Estimates for ideal, clean interfaces

Q: What does ML-estimated r2SCAN+rVV10 give for B2 HoHg(110) on top of rutile-type RuO2(110)?
A: The work of separation is 4.03 J/m².

Q: What does ML-estimated r2SCAN+rVV10 give for MAX-phase Zr2InN(0001) on top of cubic SrHg(100)?
A: The work of separation is 2.52 J/m².

Q: What does ML-estimated r2SCAN+rVV10 give for Fm-3m Co(100) on Pm-3m RbHgF3(100) (remark: this method failed a lab check: work of separation)?
A: The work of separation is 2.11 J/m².

Q: What does ML-estimated r2SCAN+rVV10 give for tetragonal CuGaSe2(110) on top of monoclinic Cu2SiSe3(010)?
A: The work of separation is 1.15 J/m².

Task: estimate the ML-estimated r2SCAN+rVV10 result for K(110) on B-ended YB2(0001) (aluminium diboride structure) (remark: this method has passed no lab check, and failed one on pairs that react).
Answer: work of separation 1.93 J/m²

Q: What does ML-estimated r2SCAN+rVV10 give for cubic SrPd2(111) on top of hexagonal Nb2AlC(0001)?
A: The work of separation is 2.78 J/m².

Task: estimate the ML-estimated r2SCAN+rVV10 result for tetragonal Ba2Nb5O9(001) on top of monoclinic Bi2O3(010) (remark: this method failed a lab check: work of separation).
Answer: work of separation 0.75 J/m²

Task: estimate the ML-estimated r2SCAN+rVV10 result for tetragonal Ti4O5(101) on top of cubic Yb(111).
Answer: work of separation 2.3 J/m²

Task: estimate the ML-estimated r2SCAN+rVV10 result for hexagonal Ti2AlC(0001) on top of α-Al(111).
Answer: work of separation 3.63 J/m²

Q: What does ML-estimated r2SCAN+rVV10 give for orthorhombic Pd3S(001) on top of tetragonal HfSiS(001)?
A: The work of separation is 1.21 J/m².

Task: estimate the ML-estimated r2SCAN+rVV10 result for orthorhombic perovskite SrRuO3(100) on top of trigonal Si3N4(10-10) (remark: this method failed a lab check: work of separation).
Answer: work of separation 3.09 J/m²

Q: What does ML-estimated r2SCAN+rVV10 give for trigonal SrMg2As2(0001) on top of SiC(110) (F-43m)?
A: The work of separation is 1.19 J/m².

Task: estimate the ML-estimated r2SCAN+rVV10 result for Pnma YF3(010) on F-43m ZnS(110).
Answer: work of separation 0.28 J/m²

Task: estimate the ML-estimated r2SCAN+rVV10 result for C2/c CaAl4O7(100) on P212121 BaSiO3(001).
Answer: work of separation 1.17 J/m²

Task: estimate the ML-estimated r2SCAN+rVV10 result for Fm-3m Au(100) on Fm-3m La(111).
Answer: work of separation 3.09 J/m²

Q: What does ML-estimated r2SCAN+rVV10 give for Sr(001) on MoB(110) (α-MoB structure) (remark: this method has passed no lab check, and failed one on pairs that react)?
A: The work of separation is 1.94 J/m².